Rough figures, taken from calculations and perturbed at random

We ran approximate HSE06 on N on O's site next to Y on La's site in hexagonal La2O3 (P-3m1) (remark: the host may rearrange around N_O–Y_La(+5); N_O–Y_La(+5) may not be converged; the host may rearrange around N_O–Y_La(+4)) and found that its ε(+5/+4) above the valence band maximum is 1.58 eV.
When one Fe atom in place of a host Ga atom directly beside Sc at a site normally held by Ga in wurtzite GaN is calculated with approximate HSE06, the binding energy of the neutral pair is 0.26 eV.
When Cu atom at an interstitial site in charge state 0 in silicon (unpaired electrons: 1) is calculated with approximate r2SCAN (remark: At the lowest form or the saddle a carrier is only weakly bound, and spreads over much of the supercell), the kinetic barrier to long-range diffusion (in all three dimensions) is 0.56 eV.
We ran approximate HSE06 on interstitial H as a nearest neighbour of Si occupying one Hf site in HfSiO4 (I41/amd) and found that its ε(+1/-1) − E_V is 4.02 eV.
We ran approximate HSE06 on a complex of C on the As sublattice and Si substituting for In at nearest-neighbour separation in CuAu-I ordered InGaAs2 (P-4m2) (an ordered alloy) (remark: C_As–Si_In(0) can rearrange into a lower defect) and found that its binding energy at E_F = the valence band's top is 0.38 eV.
We ran approximate HSE06 on the O vacancy with one Ca atom in place of a host Al atom as its nearest neighbour in α-Al2O3 (R-3c) and found that its binding energy with pair and constituents neutral is 4.67 eV.
When the Zr_Si substitutional defect immediately neighbouring one Hf atom in place of a host Si atom in quartz (SiO2) (P3221) is calculated with approximate HSE06, the binding energy (attraction positive) for Hf_Si(0) + Zr_Si(0) → Hf_Si–Zr_Si(0) is -0.23 eV.
We ran approximate r2SCAN on Cu_i carrying total charge +1 in TiO2 (I41/amd) (anatase) and found that its long-range migration barrier (in all three dimensions) is 0.85 eV.
When the Al-on-Si substitution adjacent to a single La atom replacing Zr in zircon-type ZrSiO4 is calculated with approximate HSE06, the E_B (neutral) is 0.1 eV.
We ran approximate HSE06 on Zr on Hf's site next to interstitial H in monoclinic HfO2 (P21/c) and found that its ε(+1/-1) referenced to the valence band edge is 3.58 eV.
We ran approximate HSE06 on N at a site normally held by C adjacent to the F_C substitutional defect in 4H-SiC (remark: F_C–N_C(+4) may not be converged) and found that its complex binding energy, F_C(+3) + N_C(+1) → F_C–N_C(+4) is -0.81 eV.
When interstitial Ca [+2] in bixbyite Sc2O3 is calculated with approximate r2SCAN, the migration enthalpy (in all three dimensions) is 2.46 eV.
When one La atom in place of a host Hf atom in the first coordination shell of Y substituting for Hf in HfZrO4 (Pc) (an ordered alloy) is calculated with approximate HSE06 (remark: the host may rearrange around La_Hf–Y_Hf(+1)), the transition level for +1/0 relative to the VBM is 0.57 eV.
We ran approximate r2SCAN on Sn migration by the vacancy mechanism in BAs (F-43m) (zinc-blende, on B's site, paired with a vacancy of B, charge -2) (remark: The r2SCAN search in 216 sites also met a path whose top is at only about 3.6 eV) and found that its migration barrier (in all three dimensions) is 4.02 eV.
When the first-neighbour pair formed by the O monovacancy and Ga occupying one Zr site in m-ZrO2 is calculated with approximate HSE06, the transition level below conduction band (+1/-1) is 1.52 eV.
When the Al_Y-F_O pair in bixbyite Y2O3 is calculated with approximate HSE06, the pair binding energy at total charge -1 is 0.72 eV.